Machine-learning estimates for materials that may not exist (not calculations).

At the ML-r2SCAN with HSE06 band edges level, magnesium-site zirconium in MgZnS2 (Pmc21) (remark: further charges may be stable) shows a (0/1+) donor level above the valence band of 3.00 eV. At the ML-HSE06 level, arsenic-site germanium in In3GaAs4 (P-43m) (remark: further charges may be stable) shows a (0/1+) donor level above the valence band of 0.01 eV. According to ML-HSE06, nitrogen-site antimony in triphosphorus pentanitride (C2/c) (remark: further charges may be stable) has a (0/1+) donor level above the valence band of 1.10 eV. According to ML-HSE06, vanadium-site silicon in zinc pyrovanadate (C2/c) (remark: further charges may be stable) has a (0/1+) donor level above the valence band of 0.51 eV. At the ML-HSE06 level, oxygen-site chlorine in SrAu2O4 (I41/a) (remark: further charges may be stable) shows a (0/1+) donor level above the valence band of 2.48 eV. According to ML-HSE06, tantalum-site iridium in lutetium tantalate (P2/c) (remark: further charges may be stable) has a (0/1+) donor level above the valence band of 1.19 eV. According to ML-r2SCAN with HSE06 band edges, Mn on Mg's site in SrMg3SiN4 (I41/a) (remark: further charges may be stable) has a (0/1+) donor level above the valence band of 1.55 eV. According to ML-DD-RSH-CAM, interstitial H in NaAu(IO3)4 (P1) (remark: further charges may be stable) has a (0/1+) donor level above the valence band of 3.23 eV. According to ML-r2SCAN with HSE06 band edges, sulfur-site fluorine in lithium orthothioborate (Pnma) (remark: further charges may be stable) has a (0/1+) donor level above the valence band of 2.81 eV. According to ML-DD-RSH-CAM, a native sulfur interstitial in Mg2SSe (P3m1) (remark: further charges may be stable) has a (0/1+) donor level above the valence band of 1.11 eV. According to ML-HSE06, N on Se's site in Ca3SeS2 (P-3m1) (remark: further charges may be stable) has a (0/1+) donor level above the valence band of 0.46 eV. At the ML-r2SCAN with HSE06 band edges level, antimony-site tungsten in lanthanum orthoantimonate (P21/c) (remark: further charges may be stable) shows a (0/1+) donor level above the valence band of 3.82 eV.